KNaAuBi (space group P21/m)
functional: ML-r2SCAN+rVV10
formation enthalpy: -0.4 eV/atom

SbI3 (01-12) covered by TeO3 (11-20)
functional: ML-r2SCAN+rVV10 with HSE06 band edges
valence band offset Ev(film) − Ev(substrate): -2.8 eV

Sc5SbTe7 (space group Cmm2)
functional: ML-r2SCAN+rVV10, quasi-harmonic to first order
mean linear thermal expansion coefficient at 300 K from r2SCAN: 13 10⁻⁶/K

amorphous germanium aluminum oxynitride (Ge0.65Al0.35O1.396N0.286)
functional: ML-r2SCAN+rVV10
remark: a learned potential made the glass
formation energy per atom: -1.9 eV/atom

Ca3Cu2O5 (space group #71), (010)-oriented surface
functional: ML-DFT-r2SCAN
ionization energy: 4.3 eV

SrTb2Se4 (space group #62)
functional: ML-DFT-HSE06
remark: 4f levels left out
predicted VBM–CBM gap: 2.1 eV

Sr2MgBi2 (space group #18)
functional: ML-r2SCAN and r2SCAN+rVV10
static k value: 18

BaIr3Ge2 (space group P6/mmm), (20-21) surface
functional: ML-DFT-r2SCAN
E_surf: 1.2 J m-2